Properties predicted by machine learning (not simulated directly):

Compound; Theory; Remark; Hole barrier from the first layer into the second [eV]
Y0.5Bi0.5InO3/AgNbO3 interface, coherently strained to (001)-oriented KNbO3; an ML model of a dielectric-dependent hybrid with spin–orbit coupling; this method failed a lab check; 0.07
La0.5Y0.5LuO3/SrSnO3 on NdGaO3(001); an ML model of a dielectric-dependent hybrid with spin–orbit coupling; this method failed a lab check; 1.40
β-Al0.25In0.25Ga1.5O3/β-Al0.75Ga1.25O3 interface, coherently strained to (−201)-oriented β-AlIn0.25Ga0.75O3; an ML model of a dielectric-dependent hybrid with spin–orbit coupling; this method failed a lab check; 0.25
β-Al0.25In0.5Ga1.25O3/β-Al1.5Ga0.5O3 interface, coherently strained to (001)-oriented β-In0.5Ga1.5O3; an ML model of a dielectric-dependent hybrid with spin–orbit coupling; this method failed a lab check; 0.37